These calculated values have been blurred a little, so none is exact.

What does approximate hybrid DFT (HSE06) give for the Eb (neutral pair from neutral constituents, energy cost of separating the pair) of an indium–oxygen defect pair (In_Si–Oᵢ) in Si? -0.3 eV.
Here the Eb (neutral pair from neutral constituents, energy cost of separating the pair) for a fluorine–oxygen defect pair (F_O–Oᵢ) in o-HfO₂ (Pca2₁) (remark: the host may rearrange around F_O–O_i(0)) is given by approximate hybrid DFT (HSE06) as 2.90 eV.
In this work, the Eb (neutral pair from neutral constituents, energy cost of separating the pair) for N on O's site next to interstitial Ga in beta-Ga2O3 (C2/m) at the approximate hybrid DFT (HSE06) level is about 2.91 eV.
Within the approximate hybrid DFT (HSE06) approximation, the Eb (neutral pair from neutral constituents, energy cost of separating the pair) for a gallium–yttrium defect pair (Ga_Al–Y_Al) in α-Al₂O₃ (R3̄c) takes the value 0.3 eV.
Note on P on Si's site next to Sn on Si's site in α-quartz SiO2 (P3221): Eb (neutral pair from neutral constituents, energy cost of separating the pair) with approximate hybrid DFT (HSE06) is about 1.89 eV.
In this work, the Eb (neutral pair from neutral constituents, energy cost of separating the pair) for a vacancy of Ga next to a vacancy of N in wurtzite GaN (P63mc) at the approximate hybrid DFT (HSE06) level is 3.85 eV.
The approximate hybrid DFT (HSE06) data give the Eb (neutral pair from neutral constituents, energy cost of separating the pair) for a cadmium–tellurium divacancy (V_Cd–V_Te) in CdTe as 2.00 eV.
Q: What is the approximate hybrid DFT (HSE06) Eb (neutral pair from neutral constituents, energy cost of separating the pair) for an oxygen–zinc defect pair (O_N–Zn_Ga) in GaN? A: 4.03 eV.
In approximate hybrid DFT (HSE06), the Eb (neutral pair from neutral constituents, energy cost of separating the pair) associated with an indium–magnesium defect pair (In_Ga–Mg_Ga) in GaN (remark: a level of In_Ga–Mg_Ga(0) may be missing) is about 0.3 eV.
For a silicon–hydrogen defect pair (Si_Sc–Hᵢ) in cubic Sc₂O₃, the Eb (neutral pair from neutral constituents, energy cost of separating the pair) at the approximate hybrid DFT (HSE06) level of theory is about 3.7 eV.
For an aluminum–antimony defect pair (Al_Ge–Sb_Ge) in Ge, we find the approximate hybrid DFT (HSE06) Eb (neutral pair from neutral constituents, energy cost of separating the pair) to be about 1.35 eV.
The short answer is that the approximate hybrid DFT (HSE06) Eb (neutral pair from neutral constituents, energy cost of separating the pair) for a tin–iron defect pair (Sn_Si–Feᵢ) in Si is -0.35 eV.
